Estimated by a model fitted to DFT

Task: estimate the surrogate HSE06 result for a vacancy on the Hf sublattice and P on the Hf sublattice side by side in monoclinic HfO2 (P21/c).
Answer: binding energy (positive if they attract) (between neutral defects) 3.45 eV

Q: What does ML-estimated HSE06 give for Be on the Si sublattice directly beside a single Zn atom replacing Si in 4H-SiC?
A: The energy released by the reaction Be_Si(-1) + Zn_Si(0) → Be_Si–Zn_Si(-1) is 0.42 eV.